1. CuAlTeO6 (Pc): ML-r2SCAN+U largest atomic moment 1.1 μB
2. Sc3NiIn2Al3 (I-4m2): ML-r²SCAN interband ε2 (1 eV) 36
3. TiTa3Cr3 (P21/m): ML-r²SCAN colour CIELAB (L*) 80
4. Zr2C (R-3m): ML-r²SCAN vibrational free energy (50 K) 55 meV/atom
5. CsBe2(AlO3)F2 (R32), at 300 K: ML-r²SCAN tunnelling percent of conductivity 8
6. Na3Ba2USe6 (C2/m): ML-r2SCAN+rVV10 and r2SCAN hole polaron mass 10 m_e
7. TiAg6Ir3Au2 (F-43m): ML-r²SCAN density 14 g/cm³
8. Nb3Zn2 (P4/mbm): ML-r²SCAN vibrational free energy (200 K) 11 meV/atom
9. calcite-type MgCO3(10−14)/Ir(001) interface: ML-r2SCAN+rVV10 (remark: this method failed a lab check) contact angle 144 degrees
10. TiAl3/N-terminated diamond(001) stack: ML-r2SCAN with HSE06 band edges (remark: this method failed a lab check) hole barrier 2.1 eV
11. Ta2Ti12As3S3N2 (Amm2): ML-r²SCAN unscreened plasma energy of free electrons 2.5 eV
12. Ba2BiCrS5 (Pnma): ML-r2SCAN+rVV10 and HSE06 total infrared intensity 3741 km/mol